Machine-learning estimates for real and hypothetical materials (not first-principles results):

When Mg2SeTe (space group P-4m2) is calculated with ML-DFT (r2SCAN), the ε_∞ (r2SCAN) is 4.7.

We ran ML-DFT (r2SCAN) on SbSe(AsSe4) (space group P212121) and found that its electronic contribution to the dielectric constant is 7.4.

When Bi2S2Se (space group R-3m, no. 166) is calculated with ML-r2SCAN and r2SCAN+rVV10, the electronic contribution to the dielectric constant is 13.

When Zn8WTe7O32 (space group C2) is calculated with ML-hybrid DFT (HSE06), the electronic contribution to the dielectric constant is 4.0.